Crystal, Symmetry, Method, Longitudinal sound velocity [km s⁻¹]
Mg₂NiTi₃Al₄, "I4̄m2, no. 119", ML-r²SCAN, 6.9
Pd₄AlGe₃, "Cm, no. 8", ML-r²SCAN, 4.8
Sr₄P₂O, "I4/mmm, no. 139", ML-r2SCAN+rVV10, 5.2
MgMnAsO₆, "P3̄1c, no. 163", ML-r2SCAN+U, 7.2